These notes report only estimates from a machine-learned model of what the named methods would give, not calculations or measurements. Some random noise has been added.

This section concerns a pair of adjacent defects in Si comprising one Ti atom in an interstitial position and one Sn atom in place of a host Si atom, whose pair binding strength (energy by which the neutral pair lies below its separate neutral constituents) in ML-estimated HSE06 is 0.4 eV.
Q: What is the ML-estimated HSE06 pair dissociation energy (energy needed to split the neutral pair into isolated neutral defects) for the first-neighbour pair formed by Y on the Si sublattice and a single Br atom replacing Si in SiGe, ordered as zinc blende (the real alloy is random)? A: 1.8 eV.
What does ML-estimated HSE06 give for the neutral-pair binding energy (positive when the pair is more stable than its separate neutral parts) of a defect pair in Si with an extra Au atom between lattice sites next to F substituting for Si? about 3.25 eV.
Within ML-estimated HSE06, the binding energy (neutral pair relative to its separate neutral parts, positive if bound) for Cu on the Si sublattice in the first coordination shell of one Ta atom in an interstitial position in silicon comes to 2.60 eV.
